Estimates, from a fitted model

Table. ML-estimated lattice thermal conductivity [W/(m K)].
TbNbN = 14
HoMo2Pt10 = 3.4
Sr3In3P5 = 2.5
Tb6Ni16Sn7 = 3.0
CsLaSiTe4 = 0.56
Dy0.91Fe4As10.1745P1.7955 = 3.4
Dy0.75Tb0.25 = 3.2
Co5ZnP3 = 4.9
Pt0.97Ir0.03Si2 [Pa-3] = 14
Eu0.96S0.2Fe3.8Sb11.94 = 1.5
BaLi2Te2 = 2.1
Li0.92Ag0.08InSe2 = 2.6
La0.89Fe4Sb11.8998Bi0.1202 = 1.4
SrBe3Zn2Sb4 = 3.1
SbBi4Cl7 = 0.47
YbMg2As2 = 4.0
Pb0.38Si0.02Sn0.4In0.2Ce = 1.8
Sn0.8Pb0.2Bi4Te7 = 0.66
PtVFe2 = 12
SmRh4Sb12 = 1.9
Ga3Co0.2Ir0.8 = 1.3
Pt0.98Ir0.02P2 = 45
RbMn0.8Co0.2S2 = 1.4
GeLu3SbS7 = 1.1